Estimates, from a fitted model

Columns: ML-estimated band-gap energy [eV]; ML-estimated relative permittivity; ML-estimated thermal conductivity [W/(m K)]; ML-estimated average volume per atom [Å³]; ML-estimated formation enthalpy [eV/atom]
RbNb0.08Sb0.92O2 (space group #1) | 2.81 9.4 1.1 21.1 -1.7
Nd3Ga2N5 | 2.25 25.4 3.3 14.39 -1.2
KInO2 (space group #141) | 3.80 10.6 6.1 14.32 -1.9
ZnLu2Se4 (space group #62) | 2.04 12.2 2.1 25.7 -1.7
CdN2H6Cl0.8I1.2 (space group #35) | 3.78 6.9 1.1 15.11 -0.52
Fe1.9Cu0.1O3 | 2.20 22.2 9 10.17 -1.7
LiO7Se2Ta | 4.41 22.0 1.8 13.41 -1.8
Ca2SnTe4 | 0.78 13.9 0.9 34.0 -1.1